{"compound": "KTaO3/SrHf0.5Ti0.5O3 on PbTiO3(001)", "method": "an ML model of a dielectric-dependent hybrid + spin-orbit coupling", "remark": "this method failed a lab check", "valence-band offset (KTaO3 minus SrHf0.5Ti0.5O3) [eV]": -0.03}